Machine-learning estimates, not calculations

formula; symmetry; case; theory; remark; result
theta-Al2O3; -; F on O's site next to Se on O's site; ML-predicted HSE06; shallow levels aren't counted; +1/-1 level relative to the VBM 5.72 eV
rutile GeO2; P42/mnm; C substituting for Ge paired with Cu substituting for Ge; surrogate HSE06; shallow levels aren't counted; 0/-1 ionization level above the VBM 0.97 eV
ZB GaAs; -; La_Ga substitution paired with a Sc atom occupying a Ga site; ML-estimated HSE06; -; binding energy for all-neutral constituents 0.01 eV
4H-SiC; -; Li_i interstitial beside P replacing a C atom; estimated HSE06; -; charge-neutral pair binding energy 0.97 eV
rutile TiO2; -; copper atom at an interstitial site beside substitutional fluorine on the oxygen sublattice; ML-predicted HSE06; -; binding energy, neutral complex from neutral partners 0.15 eV
cubic Y2O3; Ia-3; Be_Y-V_O pair; ML-estimated HSE06; -; binding energy of the neutral pair 3.97 eV
c-Si; -; Ag at a Si site paired with an extra, interstitial N atom; estimated HSE06; -; binding energy of the complex formed via Ag_Si(0) + N_i(+1) → Ag_Si–N_i(+1) 1.16 eV
hexagonal La2O3; -; substitutional B on the La sublattice next to S in place of one O atom; ML-estimated HSE06; -; binding energy (attraction positive) for B_La(+2) + S_O(+6) → B_La–S_O(+8) 2.55 eV
2H-MoS2; P63/mmc; Al_Mo-P_S pair; ML-HSE06; shallow levels aren't counted; position of the 0/-1 level above the VBM 0.21 eV
hexagonal GaN; -; Ca in place of one Ga atom paired with interstitial Cu; ML-estimated HSE06; -; binding energy (positive if they attract) (Ca_Ga(-1) + Cu_i(+1) → Ca_Ga–Cu_i(0)) 0.89 eV
polar orthorhombic HfO2; -; Al on Hf's site next to Lu on Hf's site; ML-predicted HSE06; -; binding energy in the neutral charge state 1.26 eV
α-quartz SiO2; -; Ge replacing a Si atom next to Te substituting for O; ML-predicted HSE06; -; binding energy of the pair in charge state 0 0.63 eV
Hf0.5Zr0.5O2 in hafnia's polar orthorhombic form, with Hf and Zr in alternate (001) planes; -; substitutional iron on the zirconium sublattice next to a tantalum atom occupying a zirconium site; surrogate HSE06; shallow levels aren't counted; ε(-4/-5) above the valence band maximum 5.57 eV
HfSiO4; I41/amd; I migration by the interstitial mechanism, zircon-type, charge -1; ML-predicted r2SCAN; -; rate-limiting migration barrier 0.29 eV
monoclinic ZrO2; -; substitutional Ba on the Zr sublattice paired with a Sc atom occupying a Zr site; ML-predicted HSE06; -; pair binding energy at total charge 0 0.92 eV
wurtzite ZnO; -; potassium interstitial beside silicon at a zinc site; ML-estimated HSE06; -; binding energy, neutral complex from neutral partners -1.01 eV
h-BN; P63/mmc; empty N lattice site in the first coordination shell of the In_B substitutional defect; surrogate HSE06; -; binding energy of the pair in charge state 0 4.24 eV
monoclinic Ga2O3; -; V_Ga-Li_i complex; ML-HSE06; -; binding energy for E_F pinned at the host's own trapped hole's level -0.08 eV
germanium; -; K on the Ge site paired with Zn on the Ge site; surrogate HSE06; -; binding energy (positive if they attract) (Fermi level at the conduction band's bottom) 0.18 eV
wurtzite AlN; P63mc; Lu on Al's site next to interstitial vanadium (V, which isn't a vacancy); ML-predicted HSE06; shallow levels aren't counted; transition level below conduction band (+3/+2) 4.12 eV
rhombohedral LaAlO3; -; La_Al-Mn_i complex; ML-HSE06; -; neutral binding energy 0.3 eV
diamond; -; 1NN complex of Na at an interstitial site with substitutional Mg on the C site; estimated HSE06; -; binding energy at E_F = mid-gap 3.17 eV